Estimates from a network trained on simulations for possibly hypothetical materials:

potassium lanthanum sulfide (R-3m), K self-interstitial; ML-DFT-HSE06 (remark: further charges may be stable); (+/0) thermodynamic transition level above the valence band edge 3.36 eV